ML-r2SCAN meta-GGA gives As2OS2 (space group Cmc21) a birefringence Δn of 0.666.
ML-HSE06 hybrid DFT predicts that Na2La2Si3O10 (space group #139) has a birefringence Δn of 0.023.
ML-HSE06 hybrid DFT gives CaMn(BO3)2 (space group #148) a birefringence Δn of 0.312.
ML-HSE06 hybrid DFT predicts that Hf2P2S (space group P-3m1) has a birefringence Δn of 0.458.
ML-r2SCANh, of the electrons alone, at long wavelengths predicts that Zr8O13 (space group R-3) has a birefringence Δn of 0.119.
ML-HSE06 hybrid DFT predicts that NASICON NaTi2(PO4)3 has a birefringence Δn of 0.030.
ML-r2SCAN, of the electrons alone, at long wavelengths gives Ba3CrO6 (space group Cmc21) a birefringence Δn of 0.194.
ML-HSE06 hybrid DFT predicts that Tb2Hf2O7 (space group #227) has a birefringence Δn of 0.000.
ML-r2SCAN meta-GGA predicts that Ba2LaSbO6 (space group C2/m) has a birefringence Δn of 0.019.
ML-r2SCAN, of the electrons alone, at long wavelengths predicts that Mg5PtAs12O36 (space group P-1) has a birefringence Δn of 0.110.
ML-HSE06 hybrid DFT gives Sr3Ca3Pb2O8 (space group #160) a birefringence Δn of 0.033.
ML-HSE06 hybrid DFT gives Si2O3(OH)2 (space group #5) a birefringence Δn of 0.037.